Crystal, Space group, System, Theory, Result
hafnium gallium silicide (Hf2GaSi), "P2_1/m, no. 11", -, ML-r2SCAN, plasma frequency ωp 4.09 eV
Ti2O3Br2, "P-1, no. 2", "(110) face, from the bulk band edges", ML-r2SCAN+rVV10, IP 7.35 eV